According to ML-r2SCAN+rVV10, the (001) surface of Cu2ZnSiS4 (copper zinc silicon sulfide) (I-42m) has a valence band maximum below the vacuum level of 4.91 eV.
At the ML-r2SCAN meta-GGA level, the Tl2Te3S4(113) surface (Fmmm) shows a valence band maximum below the vacuum level of 4.95 eV.
According to ML-r2SCAN meta-GGA, the AlInLi2Te4(010) surface (I222) has a valence band maximum below the vacuum level of 5.75 eV.
At the ML-r2SCAN meta-GGA level, the (100) surface of C5H5CuN6O (P21/c) shows a valence band maximum below the vacuum level of 4.36 eV.
At the ML-r2SCAN+rVV10 level, the In3CuP2S2(001) surface (P-4m2) shows a valence band maximum below the vacuum level of 5.73 eV.
According to ML-r2SCAN meta-GGA, the (01-1) surface of LiAg5P3Se5 (P-1) has a valence band maximum below the vacuum level of 5.29 eV.
At the ML-r2SCAN meta-GGA level, the W4Al6ZrSeO24(102) surface (P21) shows a valence band maximum below the vacuum level of 6.81 eV.
At the ML-r2SCAN+U+rVV10 level, the Ti2BaO4(001) surface (Pmma) shows a valence band maximum below the vacuum level of 2.40 eV.